Surrogate-model predictions

wurtzite AlN, Te on the N site beside Fe at an Al site by ML-HSE06 (remark: shallow levels aren't counted) => transition level above valence band (0/-1) 5.41 eV
GaSb-I, Mn_i-Na_i pair by surrogate HSE06 => fixed-charge binding energy (q = +1) 0.17 eV
m-ZrO2, Be atom at an interstitial site paired with a N interstitial by estimated HSE06 => binding energy at E_F = the conduction band's bottom 0.41 eV
α-quartz SiO2, single As atom replacing O as a nearest neighbour of the Al_Si substitutional defect by ML-estimated HSE06 => binding energy of the +2 complex 4 eV